Surrogate-model predictions

SiC (P63mc), Nb migration by the vacancy mechanism, 4H, on Si's site, paired with a vacancy of Si, charge -2 by surrogate HSE06 => migration energy 3.55 eV
SnO2 (P42/mnm), I atom at an interstitial site in charge state +3, rutile by ML-predicted r2SCAN => rate-limiting migration barrier 1.23 eV